Calculated results with some random noise added

beta-SiC, H in an interstitial position complexed with H in an interstitial position
functional: approximate DFT-HSE06
binding energy (positive if they attract) (Fermi level at the valence band's top): -0.15 eV

monoclinic HfO2, Hf-site Al complexed with Cu in an interstitial position
functional: approximate DFT-HSE06
transition level above valence band (0/-2): 5.49 eV

β-Ga2O3 (C2/m), C on O's site next to In on Ga's site
functional: approximate DFT-HSE06
remark: the host may rearrange around C_O–In_Ga(+2)
transition level above valence band (+3/+2): 2 eV

monoclinic ZrO2, Zr-site Mg complexed with O-site N
functional: approximate DFT-HSE06
remark: Mg_Zr–N_O(+5) has rearranged away from the named sites; Mg_Zr–N_O(+5) may not be converged
binding energy (positive if they attract) (Mg_Zr(0) + N_O(+5) → Mg_Zr–N_O(+5)): 2.93 eV

α-Al2O3 (R-3c, #167), Al-site Ti complexed with Al-site Y
functional: approximate DFT-HSE06
transition level above valence band (0/-1): 6.2 eV

alpha-quartz SiO2 (P3221), Al on Si's site next to B on Si's site
functional: approximate DFT-HSE06
binding energy (positive if they attract) (Al_Si(-1) + B_Si(-1) → Al_Si–B_Si(-2)): -1.28 eV

ordered Hf0.5Zr0.5O2 (Pc, #7), O-site F complexed with O-site N, ordered arrangement of the alloy atoms
functional: approximate DFT-HSE06
binding energy (positive if they attract) (between neutral defects): 3.4 eV

diamond cubic Si (Fd-3m, #227), Ga substitutional complexed with a native Si interstitial
functional: approximate DFT-HSE06
remark: Ga_Si–Si_i(+1) has rearranged away from the named sites
binding energy (positive if they attract) (Fermi level at the valence band's top): 1.87 eV

GaN (P63mc, #186), Ni diffusing interstitially, wurtzite, q = +2, unpaired electrons: 2
functional: approximate DFT-HSE06
migration barrier (within the (0 0 1) plane): 1.61 eV